Neural-network predictions (not calculations).

[ML-r2SCAN] crystalline Ru3Hf on amorphous ZrO2 (remark: a learned potential made the glass): unrelaxed work of separation = 3.5 J/m²
[ML-r2SCAN] a-Al2O3 with a crystalline WYN2 overlayer (remark: a learned potential made the glass): unrelaxed work of separation = 1.8 J/m²
[ML-r2SCAN] a-SiO2 with a Pt3Zr overlayer (remark: a learned potential made the glass): unrelaxed work of separation = 0.8 J/m²
[ML-r2SCAN] Sc3Mg on amorphous HfSiO4 with 4.5 O/nm² between them (remark: a learned potential made the glass): unrelaxed work of separation = 2.6 J/m²
[ML-r2SCAN] a-ZrO2 with a Sr3Fe overlayer, with 7 interfacial O atoms per nm² (remark: a learned potential made the glass): unrelaxed work of separation = 3.1 J/m²
[ML-r2SCAN] Nb3Cu on amorphous Al2O3 with 2 O/nm² between them (remark: a learned potential made the glass): unrelaxed work of separation = 2.5 J/m²
[ML-r2SCAN] a-ZrO2 with an AgTa overlayer (remark: a learned potential made the glass): unrelaxed work of separation = 1.0 J/m²
[ML-r2SCAN] a-ZrO2 with a ZrSi3 overlayer, with 4.5 interfacial O atoms per nm² (remark: a learned potential made the glass): unrelaxed work of separation = 3.3 J/m²
[ML-r2SCAN] a-ZrO2 with a NiTi overlayer, with 4.5 interfacial O atoms per nm² (remark: a learned potential made the glass): unrelaxed work of separation = 4.0 J/m²
[ML-r2SCAN] a-HfO2 with an AuTi overlayer, with 4.5 interfacial O atoms per nm² (remark: a learned potential made the glass): unrelaxed work of separation = 3.7 J/m²
[ML-r2SCAN] VAl on amorphous ZrO2 (remark: a learned potential made the glass): unrelaxed work of separation = 2.3 J/m²
[ML-r2SCAN] a-ZrO2 with a crystalline Ir3YC4 overlayer, with 4.5 interfacial O atoms per nm² (remark: a learned potential made the glass): unrelaxed work of separation = 3.4 J/m²
[ML-r2SCAN] Pt3Au on amorphous HfO2 with 7 O/nm² between them (remark: a learned potential made the glass): unrelaxed work of separation = 2.1 J/m²
[ML-r2SCAN] largely disordered CdIr on amorphous ZrO2 with 2 O/nm² between them (remark: a learned potential made the glass): unrelaxed work of separation = 2.4 J/m²
[ML-r2SCAN] AlHf on amorphous Al2O3 (remark: a learned potential made the glass): unrelaxed work of separation = 2.2 J/m²
[ML-r2SCAN] a-HfSiO4 with a V3Tl overlayer (remark: a learned potential made the glass): unrelaxed work of separation = 0.6 J/m²
[ML-r2SCAN] Sn3Pb on amorphous Al2O3 (remark: a learned potential made the glass): unrelaxed work of separation = 0.3 J/m²
[ML-r2SCAN] a-Al2O3 with an Ag3Sr overlayer (remark: a learned potential made the glass): unrelaxed work of separation = 1.6 J/m²
[ML-r2SCAN] a-Al2O3 with a crystalline HfNbN2 overlayer, with 2 interfacial O atoms per nm² (remark: a learned potential made the glass): unrelaxed work of separation = 3.6 J/m²
[ML-r2SCAN] Ag3Al on amorphous HfSiO4 (remark: a learned potential made the glass): unrelaxed work of separation = 0.5 J/m²
[ML-r2SCAN] a-Al2O3 with an AlMo overlayer, with 2 interfacial O atoms per nm² (remark: a learned potential made the glass): unrelaxed work of separation = 2.0 J/m²
[ML-r2SCAN] crystalline V3NbC4 on amorphous Al2O3 (remark: a learned potential made the glass): unrelaxed work of separation = 0.9 J/m²
[ML-r2SCAN] a-Al2O3 with a largely disordered Tl3Ir overlayer, with 2 interfacial O atoms per nm² (remark: a learned potential made the glass): unrelaxed work of separation = 1.2 J/m²
[ML-r2SCAN] a-ZrO2 with a crystalline Ti3Pb overlayer (remark: a learned potential made the glass): unrelaxed work of separation = 3.6 J/m²